compound, symmetry, functional, static permittivity
Sc3GaTe6, F-43m, ML-r2SCAN+rVV10, 17.1